# A fitted model's guesses for possibly hypothetical materials

Mg3Ni3W2O12 (P21/c) by ML-HSE06 -> static permittivity 18
Ba3La(BO3)3 (R-3, no. 148) by ML-r2SCAN -> static permittivity 13
Sr3(AsO4)2 (strontium arsenate) (R-3m, no. 166) by ML-r2SCAN -> static permittivity 20
Ra3GeO5 (P-43m) by ML-r2SCAN -> static permittivity 16
TlSrF5 (C2/c, no. 15) by ML-r2SCAN -> static permittivity 10
CoCl2·4H2O (P21/c, no. 14) by ML-r²SCAN+U and HSE06 -> static permittivity 5.6
MgSc4HgPd2O10 (P-1, no. 2) by ML-r2SCAN -> static permittivity 16
Al4In9AsP12 (P63mc) by ML-r2SCAN -> static permittivity 11
BiAlO3 (P21/c, no. 14) by ML-r2SCAN -> static permittivity 16
LaFeF6 (Fm-3m, no. 225) by ML-r²SCAN+U and HSE06 -> static permittivity 7
Sn(SbH2)2O2 (C2/m, no. 12) by ML-r²SCAN and r²SCAN+rVV10 -> static permittivity 18
GaAsO4 (gallium arsenate) (Cmcm, no. 63) by ML-r2SCAN -> static permittivity 10
Mg2ZnF6 (P42/mnm, no. 136) by ML-r²SCAN+U and HSE06 -> static permittivity 5.6
cubic calcium fluoride by ML-r2SCAN -> static permittivity 7
NaBO2 (sodium metaborate) (I-42d, no. 122) by ML-r²SCANh -> static permittivity 8
GdLu3S6 (P21/m, no. 11) by ML-r²SCAN and PBEsol -> static permittivity 17
Na2BeGeO4 (P21/c) by ML-r2SCAN -> static permittivity 7
BaSn2F6 (C2/m) by ML-r²SCAN and r²SCAN+rVV10 -> static permittivity 11
TlDyTe2 (R-3m, no. 166) by ML-r²SCAN and r²SCAN+rVV10 -> static permittivity 20
Ba2LiCa4PbF15 (C2/m) by ML-PBEsol+U -> static permittivity 13
LaTi2B4MoO12 (P-1, no. 2) by ML-r²SCAN+U and HSE06 -> static permittivity 13
LaGd2LuFe2Tc2O12 (P42) by ML-r²SCAN+U, with HSE06's ε∞ -> static permittivity 25
NaBaBrCl4 (Pnma, no. 62) by ML-HSEsol -> static permittivity 11
Cs3VO4 (cesium orthovanadate) (Pnma, no. 62) by ML-r2SCAN -> static permittivity 9